None of the values below was calculated or measured; each is a machine-learned estimate of what the named method would yield. Some random noise has been added.

The ML-predicted r2SCAN data give the segregation energy (energy change on moving the dopant from inside the semiconductor to its most stable interface site) for an interface between amorphous Al2O3 and Si(001) containing the Zn-on-Si substitution (remark: an idealized interface; a learned potential made the glass) as 0.1 eV.
Question: For 4H-SiC containing Sc on the Si sublattice and the Ta_i defect as nearest neighbours, what is the binding energy (cost of moving the two defects far apart, all species neutral) in ML-predicted HSE06? Answer: 3.2 eV.
Our ML-predicted HSE06 estimate of the binding energy (energy released when two neutral defects form a neutral pair) for In2O3 (Ia-3) containing substitutional Au on the In site and a single Na interstitial as nearest neighbours is 1.8 eV.
Checked the ML-predicted r2SCAN interfacial dopant segregation energy for an interstitial Zr atom located at the Si3Ge(001)/amorphous HfO2 boundary (remark: an idealized interface; a learned potential made the glass) and got -1.46 eV.
Checked the ML-predicted HSE06 neutral binding energy (referenced to the two isolated neutral defects, positive if pairing is favoured) for the Zn vacancy and one vanadium atom in place of a host Zn atom in adjacent positions in the wurtzite ZnO lattice and got 4.06 eV.
Within ML-predicted HSE06, the neutral binding energy (referenced to the two isolated neutral defects, positive if pairing is favoured) for interstitial Fe captured by a vacant Sn site in litharge-type SnO comes to 1.8 eV.
Based on ML-predicted r2SCAN, the bulk-to-interface transfer energy (dopant energy at the best interface site minus that in the semiconductor) for a substitutional Bi atom at the interface of SiGe(001) with an overlayer of amorphous La0.9Ga0.1O1.5 (remark: an idealized interface; a learned potential made the glass) is estimated at -0.57 eV.
Using ML-predicted r2SCAN, we find that the relaxed interfacial work of separation for rutile-type IrO2(110) covered first with Cl at an areal density of 6.7 nm^-2 and then with Au(111) (remark: not checked against measurements) is 0.63 J/m2.
ML-predicted r2SCAN puts the best-site segregation energy (interface minus semiconductor interior) for an interface between amorphous TiO2 and Si(001) containing an interstitial B atom (remark: an idealized interface; a learned potential made the glass) at about -2.9 eV.
For an interstitial S atom and an extra Pd atom between lattice sites on neighbouring sites in SiGe (F-43m), we find the ML-predicted HSE06 binding energy (drop in energy from two distant neutral defects to one neutral pair) to be 0.78 eV.
The binding energy (energy released when two neutral defects form a neutral pair) that ML-predicted HSE06 assigns to S on the P sublattice in the first coordination shell of N on the P sublattice in zinc-blende InP is 0.5 eV.
Within ML-predicted HSE06, the pair dissociation energy (energy needed to split the neutral pair into isolated neutral defects) for substitutional Ga on the Ti site next to the C_i defect in SrTiO3 (I4/mcm) comes to about 1.7 eV.
In this work, the interfacial dopant segregation energy for C at an interstitial site at the Co (hcp)/Si(001) interface (remark: an idealized interface) at the ML-predicted r2SCAN level is about -0.8 eV.
The ML-predicted r2SCAN segregation energy (energy change on moving the dopant from inside the semiconductor to its most stable interface site) for Sn at a site normally held by Ge at an interface site in the Sn/Ge(111) stack (remark: an idealized interface) is about 0.15 eV.
In the case of one Pd atom in an interstitial position next to Li occupying one Al site in AlN (remark: all defects neutral), the binding energy from ML-predicted HSE06 is about 6.3 eV.
